Cu26H26S2 (P-1) by ML-HSE06 => estimated band-gap energy 1.6 eV
AgYTe$_2$(101) (P$\bar{4}$2$_1$m) contacted by Hf(10$\bar{1}$0) (P6$_3$/mmc) by ML-r²SCAN+rVV10 with HSE06 band edges (remark: this method failed a lab check) => electron barrier height 0.4 eV
YZn(100) (Pm$\bar{3}$m)/Cu$_2$ZnSnSe$_4$(001) (I$\bar{4}$) interface by ML-r²SCAN+rVV10 (remark: this method failed a lab check) => work of separation 3.3 J m-2
TaIr$_3$(100) (Pm$\bar{3}$m)/MgSe(100) (Fm$\bar{3}$m) interface by ML-r²SCAN+rVV10 (remark: this method failed a lab check) => work of separation 2.0 J m-2
(001)-oriented O$_{39}$Si$_{12}$Ta$_2$V$_4$ surface (C2/c, #15) by an ML model of the study of adsorption in HSE06 (starting from r²SCAN's structures) => DFT-HSE06 adsorption energy of atomic hydrogen -1.7 eV
Ba$_4$S$_3$Te (C2/m, #12) by ML-r2SCAN => high-frequency dielectric constant ε$_∞$ (r2SCAN) 4.7
(101)-oriented LaPtRh surface (Imma, #74) by ML-r2SCAN => work function 2.7 eV
monolayer GaS on Tl(10-10) by ML-r²SCAN+rVV10 with HSE06 band edges (remark: this method failed a lab check) => electron barrier height 0.4 eV
BCrTi (Amm2, #38) by ML-HSE06 => estimated band-gap energy 0.0 eV
Al$_2$O$_3$(01$\bar{1}$2) (R$\bar{3}$c)/BaSnO$_3$(100) (Pm$\bar{3}$m) by ML-r²SCAN+rVV10 with HSE06 band edges => E$_v$(Al$_2$O$_3$) - E$_v$(BaSnO$_3$) -0.2 eV
(121)-oriented GaNa$_3$P$_2$ surface (Ibam, #72), from the bulk band edges by ML-r2SCAN => IP 3.3 eV
BeO$_5$Se$_2$ (P$\bar{1}$, #2), point defect Va$_{\mathrm{O}}$ by ML-HSE06 (remark: further charges may be stable) => (0/-) charge transition level above the VBM 3.7 eV
CuGaSe$_2$(110) (I$\bar{4}$2d)/TiO$_2$(101) (I4$_1$/amd) interface by ML-r²SCAN+rVV10 (remark: this method failed a lab check) => work of separation 0.5 J m-2
B$_{0.03}$C$_{0.97}$ glass (3.090 g/cm3) by ML-r²SCAN+rVV10 (remark: a learned potential made the glass) => E-modulus 687 GPa
TlTa/a-HfSiO$_4$ gate stack, with 4.5 interfacial O atoms per nm² by ML-r2SCAN (remark: a learned potential made the glass; this method failed a lab check) => Φ$_m$,eff 4.6 eV
Au$_6$Co$_3$Nd$_{18}$Pd$_3$Rb$_4$ (P1, #1) by ML-r²SCAN+rVV10 => shear modulus G 10 GPa
CaLa$_2$OSn (P4/mmm, #123) by ML-r²SCAN+rVV10 => formation energy from the elements -1.7 eV per atom
SrSn0.5Ti0.5O3/LaAl0.5Y0.5O3 on BaTiO3(001) by an ML model of a dielectric-dependent hybrid + SOC (remark: this method failed a lab check) => E$_c$(LaAl$_{0.5}$Y$_{0.5}$O$_3$) - E$_c$(SrSn$_{0.5}$Ti$_{0.5}$O$_3$) 1.8 eV
SiBaAlO$_x$N$_y$ glass (Si:Ba:Al = 66:27:7, O:N = 56:44) by ML-r²SCAN+rVV10 (remark: a learned potential made the glass) => gravimetric density 3.7 g cm⁻³
MoS$_2$ monolayer contacted by Pt(110) by ML-r²SCAN+rVV10 => rigid work of separation 1.7 J m-2
CsLuSe$_2$ (R$\bar{3}$m, #166) by ML-r2SCAN => formation energy from the elements -2.0 eV per atom
CaSe (P63mc) by ML-r2SCAN (remark: without LO-TO splitting) => top zone-centre optical mode 223 1/cm
As$_2$GeSi (Cm, #8) by ML-HSE06 => estimated band-gap energy 1.4 eV
(001)-oriented KLa$_3$Te$_6$Tl surface (C2, #5) by ML-PBEsol => work function 3.6 eV
InGaAs (In content 56.25%)/InGaAs (In content 62.5%) heterojunction, coherently strained to (001)-oriented In$_{0.6875}$Ga$_{0.3125}$P by ML-HSE06 + SOC (remark: this method failed a lab check) => E$_v$(In$_{0.5625}$Ga$_{0.4375}$As) - E$_v$(In$_{0.625}$Ga$_{0.375}$As) 0.0 eV
H$_2$Na$_2$O$_{10}$P$_2$Zn$_3$ (C2/m, #12) by ML-r²SCAN+U and HSE06 => low-frequency dielectric constant 7
TiN(001)/MgSiN$_2$(010) (β-NaFeO2 structure) stack by ML-r²SCAN+rVV10 with HSE06 band edges => electron barrier height 2.5 eV
Rh$_2$P(100) (Fm$\bar{3}$m)/AlSb(110) (F$\bar{4}$3m) interface by ML-r²SCAN+rVV10 (remark: this method failed a lab check) => work of separation 3.2 J m-2
Fm-3m Au(111) on R-3c NaNO3(10-14), fit 2 by ML-r²SCAN+rVV10 (remark: this method failed a lab check) => work of separation 0.3 J m-2
Fe$_8$Ho$_3$Pt$_4$Tb$_3$ (Immm, #71) by ML-r²SCAN, quasi-harmonic to first order => r2SCAN-calculated average linear thermal expansivity at room temperature 10 ppm/K
H$_{16}$Ir$_2$K$_2$Na$_2$PtZn$_2$ (P$\bar{1}$, #2) by ML-r2SCAN => formation energy from the elements -0.3 eV per atom
Ti$_3$Sn/a-HfSiO$_4$ gate stack by ML-r2SCAN (remark: a learned potential made the glass; this method failed a lab check) => Φ$_m$,eff 4.1 eV